| compound | symmetry | method | estimated VBM–CBM gap [eV] |
|---|---|---|---|
| CsBaBiMoO6 | P4_2/mmc | ML-DFT (PBEsol) | 1.00 |
| Ba2Ga3Ge | Pmm2 | ML-r2SCAN+rVV10 | 0.00 |
| Ca6In6GaCN8 | Fm-3m | ML-r2SCAN+rVV10 | 0.00 |
| BaSr3Ni | I4mm | ML-r2SCAN+rVV10 | 0.00 |
| TiPd2 | I4/mmm | ML-r2SCAN meta-GGA | 0.00 |
| MnIr7 | Fm-3m | ML-r2SCAN meta-GGA | 0.00 |
| Cs3AlS3 | P2_1/c | ML-r2SCAN+rVV10 | 3.44 |
| Ti6TaAl5 | Fm-3m | ML-r2SCAN meta-GGA | 0.00 |
| YMg2Co | C2/c | ML-revTPSS | 0.00 |
| WTc2Si | Fm-3m | ML-r2SCAN meta-GGA | 0.00 |
| Y2Tc2Fe3Ge4 | Fmmm | ML-r2SCAN meta-GGA | 0.00 |
| ZrW2C | P4/nmm | ML-r2SCAN meta-GGA | 0.00 |